{"formula": "Pd2TeSe2", "sg": "P21/m, No. 11", "xc": "ML-DFT-r2SCAN", "optical reflectivity R at 550 nm [%]": 59}
{"formula": "La2Ni5Zn5", "sg": "Pmmm, No. 47", "xc": "ML-DFT-r2SCAN", "optical reflectivity R at 550 nm [%]": 55}
{"formula": "ScCr2AlC", "sg": "P4/mmm, No. 123", "xc": "ML-DFT-r2SCAN", "optical reflectivity R at 550 nm [%]": 48}
{"formula": "Ca2NiAl8", "sg": "P4/mmm", "xc": "ML-DFT-r2SCAN", "optical reflectivity R at 550 nm [%]": 65}